Estimates from a network trained on simulations (not calculations).

When CaMgGe4Sn2 (R-3m, No. 166) is calculated with ML-r²SCAN, the ε″ (interband, 1.25 eV) is 18.8.
When In4Pd2Li (P4/mmm, No. 123) is calculated with ML-r²SCAN, the ε″ (interband, 1.25 eV) is 15.0.
When MnV6Ge (Pm-3, No. 200) is calculated with ML-r²SCAN, the ε″ (interband, 1.25 eV) is 56.2.
When Mg3ScTa2Mo6C24 (P63/mmc) is calculated with ML-r²SCAN, the ε″ (interband, 1.25 eV) is 11.0.
When Pt2Mn2La2C (C2/m, No. 12) is calculated with ML-r²SCAN, the ε″ (interband, 1.25 eV) is 25.1.
We ran ML-r²SCAN on Rh5ZrCa4 (P4/mmm, No. 123) and found that its ε″ (interband, 1.25 eV) is 19.2.
When RhMn2Ti (Fm-3m, No. 225) is calculated with ML-r²SCAN, the ε″ (interband, 1.25 eV) is 28.7.
We ran ML-r²SCAN on SnNiPm (Pnma, No. 62) and found that its ε″ (interband, 1.25 eV) is 19.0.
When Ir2Ba (P6/mmm, No. 191) is calculated with ML-r²SCAN, the ε″ (interband, 1.25 eV) is 12.5.
When CaZn4Hg2Pd (P4/mmm) is calculated with ML-r²SCAN, the ε″ (interband, 1.25 eV) is 32.6.
When Mo3Tc2V3 (Immm, No. 71) is calculated with ML-r²SCAN, the ε″ (interband, 1.25 eV) is 42.9.
When Ta2Sr (C2/m, No. 12) is calculated with ML-r²SCAN, the ε″ (interband, 1.25 eV) is 23.6.